ML estimates

## ScAlCr2O6 (space group R3), at 300 K
ML-r²SCAN+U results
lattice thermal conductivity without isotope scattering: 21.0 W/mK

## Cs6Na2Th4Se9S3 (space group C2/c), temperature: 300
ML-r²SCAN+rVV10 results
isotropic average of the lattice thermal conductivity tensor at room temperature without isotopic disorder (phonon Boltzmann equation, r2SCAN meta-GGA): 0.88 W/mK

## CuZn2GaTe4 (space group I-42m)
ML-r²SCAN results
isotropic average of the lattice thermal conductivity tensor at room temperature without isotopic disorder (phonon Boltzmann equation, r2SCAN meta-GGA): 12.3 W/mK

## LaAlOSe2 (space group Pca21), at 300 K
ML-r²SCAN results
lattice thermal conductivity without isotope scattering: 4.3 W/mK